Rough figures, taken from calculations and perturbed at random

monoclinic HfO2, O vacancy; approximate HSE06; thermodynamic 0/-1 level above the valence band: 5.13 eV
4H-SiC, S replacing a C atom paired with a Si atom occupying a C site; approximate HSE06; +2/+1 charge-state transition energy above the VBM: 2.82 eV
monoclinic ZrO2, F substituting for O paired with a F_i interstitial; approximate HSE06 (remark: F_O–F_i can rearrange into a lower defect); +1/0 level, VBM-referenced: 1.64 eV
α-Al2O3, Zr_Al substitution; approximate HSE06; ε(0/-1) referenced to the valence band edge: 7.86 eV